Calculated results with some random noise added

bixbyite yttrium(III) oxide, complex formed by a missing oxygen atom and an aluminum-on-yttrium substitution by approximate hybrid DFT (HSE06) => E_bind (isolated defects minus complex) for Al(Y)^{0} + v(O)^{+1} ⇌ (Al(Y)-v(O))^{+1} 0.51 eV
4H-carborundum, complex formed by a magnesium-on-silicon substitution and an aluminum-on-silicon substitution by approximate hybrid DFT (HSE06) => E_bind (isolated defects minus complex) for Al(Si)^{-1} + Mg(Si)^{-2} ⇌ (Al(Si)-Mg(Si))^{-3} -0.95 eV
monoclinic hafnium dioxide (P2_1/c, no. 14), complex formed by an yttrium-on-hafnium substitution and a carbon-on-oxygen substitution by approximate hybrid DFT (HSE06) => E_bind (isolated defects minus complex) for C(O)^{-1} + Y(Hf)^{-1} ⇌ (C(O)-Y(Hf))^{-2} -0.62 eV
elemental silicon, complex formed by platinum on a lattice site and gallium on a lattice site by approximate hybrid DFT (HSE06) => E_bind (isolated defects minus complex) for EF at the VBM 0.8 eV
aluminium nitride, complex formed by an yttrium-on-aluminum substitution and a silicon-on-aluminum substitution by approximate hybrid DFT (HSE06) => E_bind (isolated defects minus complex) for Si(Al)^{+1} + Y(Al)^{0} + e⁻ ⇌ (Si(Al)-Y(Al))^{0} -0.09 eV
BN (F-43m), S on N's site next to a vacancy of N by approximate hybrid DFT (HSE06) (remark: S_N–v_N(0) can rearrange into a lower defect; S_N–v_N can rearrange into a lower defect; v_N can rearrange into a lower defect) => E_bind (isolated defects minus complex) for S(N)^{+1} + v(N)^{-1} ⇌ (S(N)-v(N))^{0} 2.1 eV
theta-aluminium oxide (C2/m, no. 12), complex formed by a hydrogen interstitial defect and a missing oxygen atom by approximate hybrid DFT (HSE06) (remark: the atom fills the vacancy) => E_bind (isolated defects minus complex) for v(O)^{0} + H(i)^{+1} ⇌ (v(O)-H(i))^{+1} 1.98 eV
cadmium(II) telluride, complex formed by a missing cadmium atom and a sodium-on-cadmium substitution by approximate hybrid DFT (HSE06) => E_bind (isolated defects minus complex) for Na(Cd)^{-1} + v(Cd)^{0} + h⁺ ⇌ (Na(Cd)-v(Cd))^{0} 0.32 eV
wurtzite GaN (P63mc), Mg on Ga's site next to Sn on Ga's site by approximate hybrid DFT (HSE06) => E_bind (isolated defects minus complex) for EF at the CBM 0.18 eV
monoclinic ordered Hf0.5Zr0.5O2 (Pc, no. 7), oxygen divacancy, ordered alloy structure by approximate hybrid DFT (HSE06) => E_bind (isolated defects minus complex) for EF at midgap -0.21 eV
cubic BAs (F-43m), Si on As's site next to interstitial H by approximate hybrid DFT (HSE06) => E_bind (isolated defects minus complex) for Si(As)^{-1} + H(i)^{-1} ⇌ (Si(As)-H(i))^{-2} -0.09 eV
low quartz (silicon(IV) oxide), complex formed by a sulfur-on-oxygen substitution and a gallium-on-silicon substitution by approximate hybrid DFT (HSE06) (remark: Ga_Si–S_O(+3) has rearranged away from the named sites; Ga_Si–S_O(+3) may not be converged; S_O(+2) may not be converged; the host may rearrange around S_O(+2)) => E_bind (isolated defects minus complex) for Ga(Si)^{+1} + S(O)^{+2} ⇌ (Ga(Si)-S(O))^{+3} 4.32 eV
rhombohedral lanthanum aluminum oxide, complex formed by a hydrogen interstitial defect and a nitrogen-on-oxygen substitution by approximate hybrid DFT (HSE06) => E_bind (isolated defects minus complex) for N(O)^{-1} + H(i)^{+1} ⇌ (N(O)-H(i))^{0} 1.43 eV
rutile (titanium(IV) oxide), complex formed by a missing titanium atom and a niobium-on-titanium substitution by approximate hybrid DFT (HSE06) (remark: sensitive to the host's soft mode; the host may rearrange around Nb_Ti–v_Ti(+1); the host may rearrange around v_Ti(0)) => E_bind (isolated defects minus complex) for Nb(Ti)^{+1} + v(Ti)^{0} ⇌ (Nb(Ti)-v(Ti))^{+1} 0.04 eV
monoclinic zirconium oxide (P2_1/c, no. 14), complex formed by a silicon-on-zirconium substitution and a chlorine-on-oxygen substitution by approximate hybrid DFT (HSE06) => E_bind (isolated defects minus complex) for Cl(O)^{+1} + Si(Zr)^{0} ⇌ (Cl(O)-Si(Zr))^{+1} 1.39 eV
β-gallia, complex formed by a hydrogen interstitial defect and a titanium-on-gallium substitution by approximate hybrid DFT (HSE06) => E_bind (isolated defects minus complex) for EF at the CBM 0.06 eV
diamond (carbon), complex formed by sulfur on a lattice site and nitrogen on a lattice site by approximate hybrid DFT (HSE06) => E_bind (isolated defects minus complex) for EF at midgap 2.39 eV
zinc-blende Si0.5Ge0.5, complex formed by a phosphorus-on-silicon substitution and a phosphorus-on-germanium substitution, ordered alloy structure by approximate hybrid DFT (HSE06) (remark: P_Ge–P_Si can rearrange into a lower defect; P_Si(+1) can rearrange into a lower defect) => E_bind (isolated defects minus complex) for neutral defects 0.46 eV
cubic calcium difluoride (Fm-3m, no. 225), complex formed by a missing calcium atom and an yttrium-on-calcium substitution by approximate hybrid DFT (HSE06) => E_bind (isolated defects minus complex) for Y(Ca)^{+1} + v(Ca)^{-2} ⇌ (Y(Ca)-v(Ca))^{-1} 0.9 eV
zinc-blende GaAs (F-43m), Se on As's site next to a vacancy of Ga by approximate hybrid DFT (HSE06) (remark: v_Ga can rearrange into a lower defect) => E_bind (isolated defects minus complex) for Se(As)^{+1} + v(Ga)^{-2} ⇌ (Se(As)-v(Ga))^{-1} 0.95 eV
germanium, complex formed by arsenic on a lattice site and arsenic on a lattice site by approximate hybrid DFT (HSE06) => E_bind (isolated defects minus complex) for neutral defects 0.28 eV
CuAu-I ordered InGaAs2 (P-4m2), Si on Ga's site next to a vacancy of As, an ordered alloy by approximate hybrid DFT (HSE06) => E_bind (isolated defects minus complex) for EF at the VBM -0.91 eV
monoclinic indium gallium zinc oxide (P2/m, no. 10), complex formed by a hydrogen interstitial defect and a missing zinc atom, ordered alloy structure by approximate hybrid DFT (HSE06) => E_bind (isolated defects minus complex) for EF at midgap 2.8 eV
cubic scandium(III) oxide, complex formed by a nitrogen-on-oxygen substitution and a magnesium-on-scandium substitution by approximate hybrid DFT (HSE06) => E_bind (isolated defects minus complex) for Mg(Sc)^{-1} + N(O)^{0} ⇌ (Mg(Sc)-N(O))^{-1} -0.31 eV
hexagonal lanthanum(III) oxide (P-3m1, no. 164), complex formed by a zirconium-on-lanthanum substitution and a silicon-on-lanthanum substitution by approximate hybrid DFT (HSE06) (remark: the host may rearrange around Si_La–Zr_La(0)) => E_bind (isolated defects minus complex) for Si(La)^{-1} + Zr(La)^{+1} ⇌ (Si(La)-Zr(La))^{0} 0.59 eV
β-trisilicon tetranitride, complex formed by a carbon-on-nitrogen substitution and a carbon-on-nitrogen substitution by approximate hybrid DFT (HSE06) => E_bind (isolated defects minus complex) for neutral defects 1.93 eV
tetragonal germanium oxide, complex formed by a missing oxygen atom and a gallium-on-germanium substitution by approximate hybrid DFT (HSE06) => E_bind (isolated defects minus complex) for Ga(Ge)^{-1} + v(O)^{+2} ⇌ (Ga(Ge)-v(O))^{+1} 0.97 eV
magnesium monoxide, complex formed by a missing oxygen atom and a gallium-on-magnesium substitution by approximate hybrid DFT (HSE06) => E_bind (isolated defects minus complex) for EF at the VBM -0.7 eV